strontium carbide (P2/m, No. 10) | ML-r2SCANh (remark: without LO-TO splitting) | highest Γ-point phonon frequency 2051 cm⁻¹
CoK8Mg3S8 (P21, No. 4) | ML-r2SCAN+rVV10 (remark: without LO-TO splitting) | highest Γ-point phonon frequency 379 cm⁻¹
Cu8Ga7O16Os (P1, No. 1) | ML-r2SCAN (remark: without LO-TO splitting) | highest Γ-point phonon frequency 749 cm⁻¹
PbVO2(PO4) (P21/c) | ML-r2SCAN (remark: without LO-TO splitting) | highest Γ-point phonon frequency 1145 cm⁻¹
FeMo4Sm9 (P63/mmc, No. 194) | ML-r2SCAN (remark: without LO-TO splitting) | highest Γ-point phonon frequency 211 cm⁻¹
antimony monoiodide (P-43n, No. 218) | ML-r2SCAN+rVV10 (remark: without LO-TO splitting) | highest Γ-point phonon frequency 154 cm⁻¹
H5Nd5S3Te2 (P4/nmm, No. 129) | ML-r2SCAN (remark: without LO-TO splitting) | highest Γ-point phonon frequency 1164 cm⁻¹
SrAgScSe2S (Cmcm) | ML-r2SCAN (remark: without LO-TO splitting) | highest Γ-point phonon frequency 278 cm⁻¹
Sr9La2TlCr3O18 (P-1) | ML-r2SCAN+U (remark: without LO-TO splitting) | highest Γ-point phonon frequency 636 cm⁻¹
As2Mn2Sr (I4/mmm, No. 139) | ML-r2SCAN+U (remark: without LO-TO splitting) | highest Γ-point phonon frequency 242 cm⁻¹
AgO2P (P-421m, No. 113) | ML-r2SCAN+U (remark: without LO-TO splitting) | highest Γ-point phonon frequency 1078 cm⁻¹
Pb4SrS5 (R-3m) | ML-r2SCAN+rVV10 (remark: without LO-TO splitting) | highest Γ-point phonon frequency 245 cm⁻¹
Bi2Ir2Se4Te5 (Pca21, No. 29) | ML-r2SCAN+U+rVV10 (remark: without LO-TO splitting) | highest Γ-point phonon frequency 220 cm⁻¹
CuLi2Se4V (P-42m, No. 111) | ML-r2SCAN+rVV10 (remark: without LO-TO splitting) | highest Γ-point phonon frequency 415 cm⁻¹
Ba2CrF4O3 (Cc, No. 9) | ML-r2SCAN (remark: without LO-TO splitting) | highest Γ-point phonon frequency 1035 cm⁻¹
B2SSe (P-3m1, No. 164) | ML-r2SCAN+rVV10 (remark: without LO-TO splitting) | highest Γ-point phonon frequency 983 cm⁻¹
SeCu16C8O2Cl2 (P-1) | ML-r2SCAN+rVV10 (remark: without LO-TO splitting) | highest Γ-point phonon frequency 1379 cm⁻¹
InSnTe3 (P63, No. 173) | ML-r2SCAN+rVV10 (remark: without LO-TO splitting) | highest Γ-point phonon frequency 186 cm⁻¹
La2SiAs2F4 (R3m) | ML-r2SCAN (remark: without LO-TO splitting) | highest Γ-point phonon frequency 544 cm⁻¹
lanthanum tantalate (Pbcm, No. 57) | ML-r2SCAN (remark: without LO-TO splitting) | highest Γ-point phonon frequency 870 cm⁻¹
C15H18ClNO (P-1, No. 2) | ML-r2SCAN (remark: without LO-TO splitting) | highest Γ-point phonon frequency 3166 cm⁻¹
O6WZn3 (I-42m, No. 121) | ML-r2SCAN (remark: without LO-TO splitting) | highest Γ-point phonon frequency 866 cm⁻¹
La3O9ScY2 (Cmce, No. 64) | ML-r2SCAN (remark: without LO-TO splitting) | highest Γ-point phonon frequency 685 cm⁻¹
Ca2AuP (Fm-3m) | ML-r2SCAN (remark: without LO-TO splitting) | highest Γ-point phonon frequency 211 cm⁻¹